# Estimates from a network trained on simulations for real and hypothetical materials (not simulated directly)

Calculations on Sc3GeS4 (P4/mmm) with ML-r²SCAN yield an elastic constant (C33) of 199 GPa. Calculations on ScSrBi₄ (Pm, #6) with ML-r2SCAN+rVV10 yield an elastic constant (C33) of 57 GPa. With ML-r²SCAN, we obtain for Sc5RhPd4 (P4/mmm) an elastic constant (C33) of 172 GPa. With ML-r2SCAN+rVV10, we obtain for V2P4S13 (P-1) an elastic constant (C33) of 38 GPa. With ML-r²SCAN, we obtain for Ce2Ga6NiPd (R3m) an elastic constant (C33) of 150 GPa. Calculations on Fr₁₂Sr₂U₃P₁₀O₄₂ (P4₂/nmc, #137) with ML-r²SCAN yield an elastic constant (C33) of 66 GPa. With ML-r²SCAN, we obtain for Zr₃TiSn₂C₂ (P3m1, #156) an elastic constant (C33) of 251 GPa. Calculations on SrMg₂Cu₄ (I4/mcm, #140) with ML-r²SCAN yield an elastic constant (C33) of 110 GPa. With ML-r2SCAN+rVV10, we obtain for Rb2BeCl4 (Pba2) an elastic constant (C33) of 32 GPa. With ML-r²SCAN, we obtain for Hf₇Ni₂Te₂ (Imm2, #44) an elastic constant (C33) of 191 GPa. Calculations on Nd₃Te₂ (R-3m, #166) with ML-r²SCAN yield an elastic constant (C33) of 83 GPa. Calculations on Y₆CTe₂ (C2/m, #12) with ML-r2SCAN+rVV10 yield an elastic constant (C33) of 107 GPa. With ML-r²SCAN, we obtain for SrAu10Bi (Pmmm) an elastic constant (C33) of 146 GPa. Calculations on MnC₂Br₂O₄F₆ (C2/m, #12) with ML-r2SCAN+rVV10 yield an elastic constant (C33) of 27 GPa. Calculations on Ca₄Fe₃Mn (P4/mmm, #123) with ML-r²SCAN yield an elastic constant (C33) of 55 GPa. Calculations on PdTiAg4 (C2/m) with ML-r²SCAN yield an elastic constant (C33) of 183 GPa. Calculations on Ru₅Al₄P (P4/mmm, #123) with ML-r²SCAN yield an elastic constant (C33) of 407 GPa. Calculations on Ba9Ra3Cd4Ir4O24 (R-3m) with ML-r²SCAN yield an elastic constant (C33) of 173 GPa. With ML-r2SCAN+U, we obtain for Sr₁₆Sc₇ZrW₈O₄₈ (P1, #1) an elastic constant (C33) of 265 GPa. With ML-r²SCAN, we obtain for Li2Sr2UO2S4 (P-1) an elastic constant (C33) of 88 GPa. Calculations on Cu₃Ag₂Au₄ (C2/m, #12) with ML-r²SCAN yield an elastic constant (C33) of 187 GPa. With ML-r2SCAN+U, we obtain for SnTi(SO₄)₃ (Cc, #9) an elastic constant (C33) of 60 GPa. With ML-r²SCAN, we obtain for Ca₂RhAu₃In₄ (P-4m2, #115) an elastic constant (C33) of 103 GPa. Calculations on SrCrNiAs₂ (R-3m, #166) with ML-r²SCAN yield an elastic constant (C33) of 102 GPa. With ML-r2SCAN+rVV10, we obtain for La4Se3 (R-3m) an elastic constant (C33) of 86 GPa. With ML-r²SCAN, we obtain for CuSnScS₄ (Imma, #74) an elastic constant (C33) of 111 GPa. With ML-r²SCAN, we obtain for IrMg₃ (P4₂/mnm, #136) an elastic constant (C33) of 119 GPa. Calculations on Zr₆CoSi₂ (Fdd2, #43) with ML-r²SCAN yield an elastic constant (C33) of 177 GPa. With ML-r²SCAN, we obtain for Mg2MnWN4 (P63/mmc) an elastic constant (C33) of 403 GPa. With ML-r²SCAN, we obtain for Ca₂Sc₂SiBi₂ (I4/mmm, #139) an elastic constant (C33) of 98 GPa. With ML-r²SCAN, we obtain for SeCoN₃ (C2/m, #12) an elastic constant (C33) of 105 GPa. With ML-r²SCAN, we obtain for Y₂TiCu₃ (Cmmm, #65) an elastic constant (C33) of 135 GPa.